Surrogate-model predictions

CuZn (110) bonded to Ti-terminated Ti<sub>5</sub>Si<sub>3</sub> (10−11) / ML-predicted r²SCAN+rVV10 (remark: this method has passed no lab check, and failed one on pairs that react) / ideal work of separation: 3.08 J m-2
SrCuAs (10-10) deposited on CaS (100) / ML-predicted r²SCAN+rVV10 / ideal work of separation: 0.59 J m-2